Surrogate-model predictions

formula; functional; remark; result
Nb(100) (Im-3m)/Cu2ZnSnS4(100) (I-4) interface; estimated r2SCAN+rVV10; this method failed a lab check: work of separation; work per unit area to separate the interface into two free surfaces 3.52 J/m2
Zr5Ge3(10-10) (P6_3/mcm)/HoMg(100) (Pm-3m) interface; estimated r2SCAN+rVV10; -; work per unit area to separate the interface into two free surfaces 2.76 J/m2
Pnma Ru4Si3(001) on Fd-3m LaRh2(100); estimated r2SCAN+rVV10; -; work per unit area to separate the interface into two free surfaces 3.77 J/m2
Nb5N6(0001) (P6_3/mcm)/Mg4Nb2O9(0001) (P-3c1) interface; estimated r2SCAN+rVV10; this method failed a lab check: work of separation; work per unit area to separate the interface into two free surfaces 3.7 J/m2
V2AlC(0001) (P6_3/mmc)/ZrRh3(100) (Pm-3m) interface; estimated r2SCAN+rVV10; -; work per unit area to separate the interface into two free surfaces 5.67 J/m2
TiAl3(101) (I4/mmm)/ScSe(100) (Fm-3m) interface; estimated r2SCAN+rVV10; -; work per unit area to separate the interface into two free surfaces 1.4 J/m2
Fm-3m YH2(111) on P63/mmc Sc2O2S(0001); estimated r2SCAN+rVV10; this method failed a lab check: work of separation; work per unit area to separate the interface into two free surfaces 1.85 J/m2
Ag(001) in contact with W2C(101); estimated r2SCAN+rVV10; this method has passed no lab check, and failed one on pairs that react; reversible work per unit area to separate the interface into two free surfaces 2.63 J/m2
Fm-3m PtIn2(111) on P212121 BaSiO3(001); estimated r2SCAN+rVV10; this method failed a lab check: work of separation; work per unit area to separate the interface into two free surfaces 0.58 J/m2
RuAl(110) in contact with NbN(110); estimated r2SCAN+rVV10; this method has passed no lab check, and failed one on pairs that react; reversible work per unit area to separate the interface into two free surfaces 3.83 J/m2
TiAl(101) in contact with B-terminated YB2(0001); estimated r2SCAN+rVV10; this method has passed no lab check, and failed one on pairs that react; reversible work per unit area to separate the interface into two free surfaces 5.78 J/m2
MgPSe3(0001) (R-3)/Ca3SiO(110) (Pnma) interface; estimated r2SCAN+rVV10; -; work per unit area to separate the interface into two free surfaces 1.18 J/m2
NiAl(110) (Pm-3m)/PtSb(10-11) (P6_3/mmc) interface; estimated r2SCAN+rVV10; -; work per unit area to separate the interface into two free surfaces 2.37 J/m2
WC(10-10) (P-6m2)/Cu2SnTe3(010) (Imm2) interface; estimated r2SCAN+rVV10; -; work per unit area to separate the interface into two free surfaces 1.34 J/m2
CaH2(100) (Pnma)/AlInN2(110) (Pmc2_1) [wurtzite (10-10)] interface; estimated r2SCAN+rVV10; -; work per unit area to separate the interface into two free surfaces 1.56 J/m2
Pt(001) in contact with B-terminated MoB2(0001); estimated r2SCAN+rVV10; this method has passed no lab check, and failed one on pairs that react; reversible work per unit area to separate the interface into two free surfaces 4.61 J/m2
ZrSi2(010) (Cmcm)/CuAu(001) (P4/mmm) interface; estimated r2SCAN+rVV10; -; work per unit area to separate the interface into two free surfaces 3.52 J/m2
HgPo(100) (Fm-3m)/RuO2(110) (P4_2/mnm) interface; estimated r2SCAN+rVV10; -; work per unit area to separate the interface into two free surfaces 1.32 J/m2
P-62m Pt2Ge(10-11) on Fm-3m TiC(100); estimated r2SCAN+rVV10; -; work per unit area to separate the interface into two free surfaces 2.61 J/m2
Na(110) (Im-3m)/TiIr3(111) (Pm-3m) interface; estimated r2SCAN+rVV10; -; work per unit area to separate the interface into two free surfaces 1.62 J/m2
VIr3(111) (Pm-3m)/ZrCl2(0001) (R3m) interface; estimated r2SCAN+rVV10; this method failed a lab check: work of separation; work per unit area to separate the interface into two free surfaces 0.37 J/m2
I-42m Ag2BaGeS4(001) on Pm-3m SrZrO3(100); estimated r2SCAN+rVV10; -; work per unit area to separate the interface into two free surfaces 0.65 J/m2
P63/mmc Ti2InN(0001) on I4/mmm BaO2(001); estimated r2SCAN+rVV10; this method failed a lab check: work of separation; work per unit area to separate the interface into two free surfaces 6.57 J/m2
Cu3Sn(001) (Pmmn)/Al(100) (Fm-3m) interface; estimated r2SCAN+rVV10; -; work per unit area to separate the interface into two free surfaces 1.86 J/m2
Mo2C(101) (Pbcn)/SrSi6N8(110) (Imm2) interface; estimated r2SCAN+rVV10; this method failed a lab check: work of separation; work per unit area to separate the interface into two free surfaces 3.39 J/m2
Cu3TaS4(100) (P-43m)/Gd3NbO7(010) (Cmcm) interface; estimated r2SCAN+rVV10; -; work per unit area to separate the interface into two free surfaces 0.94 J/m2
Ta2C(01-11) (P-3m1)/CsAgO(110) (I4/m) interface; estimated r2SCAN+rVV10; this method failed a lab check: work of separation; work per unit area to separate the interface into two free surfaces 1.1 J/m2
NiSi2(110) (Fm-3m)/PdS(101) (P4_2/m) interface; estimated r2SCAN+rVV10; this method failed a lab check: work of separation; work per unit area to separate the interface into two free surfaces 1.75 J/m2
PdCoO2(01-12) (R-3m)/BaSiO3(001) (P2_12_12_1) interface; estimated r2SCAN+rVV10; this method failed a lab check: work of separation; work per unit area to separate the interface into two free surfaces 0.76 J/m2
P63/mmc Co(0001) on P63/mmc Na3As(10-10); estimated r2SCAN+rVV10; this method failed a lab check: work of separation; work per unit area to separate the interface into two free surfaces 1.09 J/m2
P-3m1 SiTe2(0001) on Pmn21 Ag3AsS4(010); estimated r2SCAN+rVV10; this method failed a lab check: work of separation; work per unit area to separate the interface into two free surfaces 0.33 J/m2
SrZnO2(101) (Pnma)/HgCdTe2(001) (P-4m2) [zincblende (100)] interface; estimated r2SCAN+rVV10; -; work per unit area to separate the interface into two free surfaces 0.63 J/m2